Properties predicted by machine learning for known or invented materials (not calculations).

Li(110) on CaWO4(001) (scheelite structure); ML-r²SCAN+rVV10 (remark: this method failed a lab check); work of interfacial separation per unit area: 0.95 J m-2
CuPd (110) on top of hafnium oxide (001) (baddeleyite type); ML-r²SCAN+rVV10 (remark: this method failed a lab check); work of interfacial separation per unit area: 1.41 J m-2
AgMg(110) on BaF2(110) (fluorite structure); ML-r²SCAN+rVV10 (remark: this method failed a lab check); work of interfacial separation per unit area: 0.56 J m-2
hafnium (0001) on top of β-NaFeO2-structured lithium gallate (010); ML-r²SCAN+rVV10 (remark: this method failed a lab check); work of interfacial separation per unit area: 2.90 J m-2
yttrium (0001) on top of wurtzite-structured beryllium oxide (101̄0); ML-r²SCAN+rVV10 (remark: this method failed a lab check); work of interfacial separation per unit area: 1.09 J m-2
tin (100) on top of anti-CdI2-structured diniobium carbide (011̄2); ML-r²SCAN+rVV10 (remark: this method failed a lab check); work of interfacial separation per unit area: 2.75 J m-2
potassium (110) on top of rutile-structured tin dioxide (110); ML-r²SCAN+rVV10 (remark: this method failed a lab check); work of interfacial separation per unit area: 1.50 J m-2
osmium (0001) on top of calcium hexaboride-structured lanthanum hexaboride (111); ML-r²SCAN+rVV10 (remark: this method failed a lab check); work of interfacial separation per unit area: 3.05 J m-2
indium (101) on top of rutile-structured tin dioxide (101); ML-r²SCAN+rVV10 (remark: this method failed a lab check); work of interfacial separation per unit area: 1.40 J m-2
niobium (110) on top of scheelite-structured barium tungstate (101); ML-r²SCAN+rVV10 (remark: this method failed a lab check); work of interfacial separation per unit area: 0.80 J m-2
Cu(111) on CdF2(110) (fluorite structure); ML-r²SCAN+rVV10 (remark: this method failed a lab check); work of interfacial separation per unit area: 1.04 J m-2
chromium (110) on top of rhombohedral oxyfluoride-structured yttrium oxyfluoride (0001); ML-r²SCAN+rVV10 (remark: this method failed a lab check); work of interfacial separation per unit area: 0.63 J m-2
lanthanum (001) on top of rutile-structured tin dioxide (110); ML-r²SCAN+rVV10 (remark: this method failed a lab check); work of interfacial separation per unit area: 3.71 J m-2
nickel (111) on top of B-terminated aluminium diboride-structured scandium diboride (0001); ML-r²SCAN+rVV10 (remark: this method failed a lab check); work of interfacial separation per unit area: 5.45 J m-2
scandium (0001) on top of γ-LiAlO2-structured lithium aluminate (100); ML-r²SCAN+rVV10 (remark: this method failed a lab check); work of interfacial separation per unit area: 1.19 J m-2
palladium (111) on top of FeB-structured zirconium monosilicide (210); ML-r²SCAN+rVV10 (remark: this method failed a lab check); work of interfacial separation per unit area: 4.26 J m-2
Au(001) on LiF(110) (rock salt structure); ML-r²SCAN+rVV10 (remark: this method failed a lab check); work of interfacial separation per unit area: 0.51 J m-2
gallium (010) on top of bixbyite-structured scandium oxide (110); ML-r²SCAN+rVV10 (remark: this method failed a lab check); work of interfacial separation per unit area: 0.87 J m-2
Ir(001) on MoSi2(110) (molybdenum disilicide structure); ML-r²SCAN+rVV10 (remark: this method failed a lab check); work of interfacial separation per unit area: 5.47 J m-2
molybdenum (110) on top of rutile-structured iridium oxide (110); ML-r²SCAN+rVV10 (remark: this method failed a lab check); work of interfacial separation per unit area: 4.10 J m-2
CuPd(110) on HfO2(100) (polar orthorhombic hafnia structure); ML-r²SCAN+rVV10 (remark: this method failed a lab check); work of interfacial separation per unit area: 1.29 J m-2
platinum (001) on top of Al-terminated 211 MAX-structured Nb₂AlC (0001); ML-r²SCAN+rVV10 (remark: this method failed a lab check); work of interfacial separation per unit area: 5.37 J m-2
iron (110) on top of MnP-structured nickel monosilicide (111); ML-r²SCAN+rVV10 (remark: this method failed a lab check); work of interfacial separation per unit area: 3.98 J m-2
W(110) on Mo-ended Mo3Si(001) (A15 structure); ML-r²SCAN+rVV10 (remark: this method failed a lab check); work of interfacial separation per unit area: 4.74 J m-2